## monoclinic Pt4Ge2La3 (space group C2/m)
ML-r2SCAN results
DOS at the Fermi level (SOC included): 0.60 per eV per atom